Surrogate-model predictions

| formula | theory | remark | W_sep [J/m²] |
|---|---|---|---|
| β-W(100)/Pt(110) stack | surrogate r2SCAN+rVV10 | - | 6.1 |
| PdCoO2(0001)/Hf(0001) stack | surrogate r2SCAN+rVV10 | - | 6.2 |
| Pm-3m TmIn3(100) on R-3m CdCN2(01-12) | surrogate r2SCAN+rVV10 | this method failed a lab check: work of separation | 1.1 |
| α-W(111)/Sr2PdO3(101) stack | surrogate r2SCAN+rVV10 | this method failed a lab check: work of separation | 1.6 |
| Ti3Al(10-10)/Pd3S(001) stack | surrogate r2SCAN+rVV10 | - | 4.4 |
| P63/mmc Zn(0001) on Fm-3m ScSe(100) | surrogate r2SCAN+rVV10 | - | 1 |
| P42/mnm Ti2N(210) on Pnnm RuAs2(010) | surrogate r2SCAN+rVV10 | this method failed a lab check: work of separation | 3.5 |
| Fd-3m LiZn(110) on P63/mmc Hf(10-10) | surrogate r2SCAN+rVV10 | - | 2.5 |